Surrogate-model predictions

[ML-HSE06 hybrid DFT] GaP, defect pair of a barium-on-gallium substitution and a nickel-on-gallium substitution: complex binding energy (Ba_Ga (q = +1) + Ni_Ga (q = 0) -> (Ba_Ga–Ni_Ga) (q = +1), positive if bound) = 0.51 eV
[surrogate HSE06 hybrid DFT] C (space group Fd-3m), defect pair of an oxygen substitutional and iron at an interstitial site: complex binding energy (O_C (q = 0) + Fe_i (q = 0) -> (O_C–Fe_i) (q = 0), positive if bound) = 4.48 eV
[estimated HSE06 hybrid DFT] β-Ga2O3 (space group C2/m), defect pair of a zirconium-on-gallium substitution and carbon at an interstitial site: complex binding energy (Zr_Ga (q = +1) + C_i (q = +2) -> (Zr_Ga–C_i) (q = +3), positive if bound) = -0.8 eV
[ML-estimated HSE06 hybrid DFT] Si, defect pair of a gold substitutional and a titanium substitutional: complex binding energy (neutral pair from neutral constituents, positive if bound) = 0.65 eV
[surrogate HSE06 hybrid DFT] 4H-SiC, defect pair of a germanium-on-carbon substitution and beryllium at an interstitial site: complex binding energy (n-type limit, EF = Ec, positive if bound) = 0.31 eV
[ML-HSE06 hybrid DFT] GaAs, defect pair of a selenium-on-arsenic substitution and cobalt at an interstitial site: complex binding energy (EF = Ev + Eg/2, positive if bound) = -0.38 eV
[ML-predicted HSE06 hybrid DFT] theta-Al2O3, defect pair of a chlorine-on-oxygen substitution and a copper-on-aluminum substitution: complex binding energy (Cl_O (q = +1) + Cu_Al (q = 0) -> (Cl_O–Cu_Al) (q = +1), positive if bound) = 1.02 eV
[ML-predicted HSE06 hybrid DFT] monoclinic HfO2 (space group P2_1/c), defect pair of beryllium at an interstitial site and cobalt at an interstitial site: complex binding energy (Be_i (q = +2) + Co_i (q = +3) -> (Be_i–Co_i) (q = +5), positive if bound) = -1.04 eV
[ML-predicted HSE06 hybrid DFT] InP, defect pair of a copper-on-indium substitution and a gallium-on-indium substitution: complex binding energy (Cu_In (q = -2) + Ga_In (q = 0) -> (Cu_In–Ga_In) (q = -2), positive if bound) = -0.04 eV
[surrogate HSE06 hybrid DFT] ordered Hf0.5Zr0.5O2 (space group Pc), defect pair of a lanthanum-on-hafnium substitution and a scandium-on-hafnium substitution, an ordered alloy: complex binding energy (La_Hf (q = 0) + Sc_Hf (q = 0) -> (La_Hf–Sc_Hf) (q = 0), positive if bound) = 1.01 eV
[surrogate HSE06 hybrid DFT] zincblende Si0.5Ge0.5 (space group F-43m), defect pair of an antimony-on-silicon substitution and hydrogen at an interstitial site, an ordered alloy: complex binding energy (Sb_Si (q = +1) + H_i (q = +1) -> (Sb_Si–H_i) (q = +2), positive if bound) = -0.32 eV
[ML-estimated HSE06 hybrid DFT] β-Si3N4, defect pair of a hafnium-on-silicon substitution and carbon at an interstitial site: complex binding energy (Hf_Si (q = 0) + C_i (q = -1) -> (Hf_Si–C_i) (q = -1), positive if bound) = 1.12 eV
[ML-HSE06 hybrid DFT] GaN, defect pair of an arsenic-on-gallium substitution and a manganese-on-gallium substitution: complex binding energy (p-type limit, EF = Ev, positive if bound) = -1.03 eV
[ML-HSE06 hybrid DFT] AlAs, defect pair of an iron-on-aluminum substitution and potassium at an interstitial site: complex binding energy (p-type limit, EF = Ev, positive if bound) = 0.15 eV
[ML-estimated HSE06 hybrid DFT] wurtzite ZnO (space group P63mc), Sb on Zn's site next to Sn on Zn's site: complex binding energy (EF = Ev + Eg/2, positive if bound) = -1.44 eV
[surrogate HSE06 hybrid DFT] 2H-WSe2, defect pair of a nitrogen-on-selenium substitution and nickel at an interstitial site: complex binding energy (N_Se (q = -1) + Ni_i (q = 0) -> (N_Se–Ni_i) (q = -1), positive if bound) = 0.38 eV
[ML-estimated HSE06 hybrid DFT] MgO, defect pair of a calcium-on-magnesium substitution and a phosphorus-on-magnesium substitution: complex binding energy (Ca_Mg (q = 0) + P_Mg (q = +1) -> (Ca_Mg–P_Mg) (q = +1), positive if bound) = 0.28 eV
[ML-predicted HSE06 hybrid DFT] Ge, defect pair of a silicon substitutional and manganese at an interstitial site: complex binding energy (Si_Ge (q = 0) + Mn_i (q = 0) -> (Si_Ge–Mn_i) (q = 0), positive if bound) = 0.13 eV
[surrogate HSE06 hybrid DFT] α-quartz SiO2 (space group P3221), N on O's site next to interstitial O: complex binding energy (N_O (q = -1) + O_i (q = 0) -> (N_O–O_i) (q = -1), positive if bound) = 1.98 eV
[ML-predicted HSE06 hybrid DFT] bixbyite In2O3 (space group Ia-3), defect pair of a carbon-on-oxygen substitution and an iodine-on-oxygen substitution: complex binding energy (C_O (q = +4) + I_O (q = +1) -> (C_O–I_O) (q = +5), positive if bound) = -1 eV
[ML-estimated HSE06 hybrid DFT] InGaZnO4 (space group P2/m), defect pair of an aluminum-on-gallium substitution and a zirconium-on-indium substitution, an ordered alloy: complex binding energy (neutral pair from neutral constituents, positive if bound) = 0.05 eV
[ML-estimated HSE06 hybrid DFT] rhombohedral LaAlO3, defect pair of an iron-on-aluminum substitution and an yttrium-on-lanthanum substitution: complex binding energy (n-type limit, EF = Ec, positive if bound) = 0.11 eV
[estimated HSE06 hybrid DFT] baddeleyite (ZrO2), defect pair of a tantalum-on-zirconium substitution and nitrogen at an interstitial site: complex binding energy (neutral pair from neutral constituents, positive if bound) = 2.41 eV
[ML-HSE06 hybrid DFT] AlN, defect pair of a niobium-on-aluminum substitution and a tin-on-aluminum substitution: complex binding energy (Nb_Al (q = +2) + Sn_Al (q = +1) -> (Nb_Al–Sn_Al) (q = +3), positive if bound) = -1.02 eV